Crystal, Method, Remark, Electron barrier [eV]
1L HfSe2 contacted by Cu (111), ML-r²SCAN+rVV10 with HSE06 band edges, this method failed a lab check, 0.17
monolayer phosphorene on VS2, ML-r²SCAN+rVV10 with HSE06 band edges, this method failed a lab check, 1.28
1L MoTe2 contacted by CoSi2 (111), ML-r²SCAN+rVV10 with HSE06 band edges, this method failed a lab check, 1.08
1L SnO contacted by CuZn (110), ML-r²SCAN+rVV10 with HSE06 band edges, this method failed a lab check, 1.44